Surrogate-model predictions

ML-r²SCAN+rVV10 gives the orthorhombic GeS(001)/orthorhombic BaMgF4(010) interface a work of separation of 0.21 J m-2. ML-r²SCAN+rVV10 predicts that the tetragonal BaSe3(001)/tetragonal SrO2(001) interface has a work of separation of 0.26 J m-2. ML-r²SCAN+rVV10 gives I4/mmm Ca4As2O(101) on P63mc BeO(10-10) a work of separation of 1.26 J m-2. ML-r²SCAN+rVV10 predicts that the hexagonal Pt2Ge(10-11)/cubic CaO(100) interface (remark: this method failed a lab check: work of separation) has a work of separation of 1.36 J m-2. ML-r²SCAN+rVV10 predicts that the tetragonal Co2B(101)/wurtz-stannite Cu2MgSiS4(010) interface (remark: this method failed a lab check: work of separation) has a work of separation of 1.32 J m-2. ML-r²SCAN+rVV10 gives P63/mmc InSe(0001) on I4/mmm Th2N2Te(101) a work of separation of 0.5 J m-2. ML-r²SCAN+rVV10 gives the cubic RhSi(110)/rhombohedral Y6WO12(01-12) interface (remark: this method failed a lab check: work of separation) a work of separation of 1.9 J m-2. ML-r²SCAN+rVV10 gives Fm-3m Pb(110) on Pna21 MgSiN2(010) (remark: this method failed a lab check: work of separation) a work of separation of 0.78 J m-2. ML-r²SCAN+rVV10 predicts that the orthorhombic Fe3Al2Si4(021)/tetragonal TaP(001) interface has a work of separation of 4.42 J m-2. ML-r²SCAN+rVV10 predicts that the hexagonal Ru(0001)/hexagonal SrAg5(0001) interface has a work of separation of 2.89 J m-2. ML-r²SCAN+rVV10 predicts that the tetragonal FeNi(101)/cubic ScPtSb(110) interface (remark: this method failed a lab check: work of separation) has a work of separation of 2.74 J m-2. ML-r²SCAN+rVV10 gives the fcc Pt(111)/orthorhombic BaAg2(011) interface a work of separation of 2.68 J m-2. ML-r²SCAN+rVV10 gives P4/mmm PdHg(110) on I41/amd Mo2N(100) a work of separation of 2.77 J m-2. ML-r²SCAN+rVV10 gives the tetragonal Bi2OS2(001)/orthorhombic SrHfO3(001) interface a work of separation of 0.6 J m-2. ML-r²SCAN+rVV10 predicts that the tetragonal ZrO2(100)/scheelite-type SrZnF4(001) interface has a work of separation of 1.4 J m-2. ML-r²SCAN+rVV10 predicts that Fm-3m HoTe(100) on P63/mmc Ho(0001) has a work of separation of 1.44 J m-2.